Estimated by a model fitted to DFT

compound; space group; case; functional; migration barrier [eV]
monoclinic zirconia (ZrO₂); P2₁/c; Ba diffusing interstitially, monoclinic, doubly positive; ML-estimated DFT-HSE06; 2.25
cubic silicon carbide (SiC); F4̄3m; vacancy-mediated O diffusion on the Si sublattice, 3C, singly negative; ML-estimated DFT-r2SCAN; 5.88
orthorhombic hafnium oxide (HfO₂); Pca2₁; vacancy-mediated N diffusion on the O sublattice, polar orthorhombic, singly negative; surrogate DFT-HSE06; 2.93
cubic cuprous oxide (Cu₂O); Pn3̄m; Lu diffusing interstitially, cuprite, singly positive; ML-DFT-r2SCAN; 0.73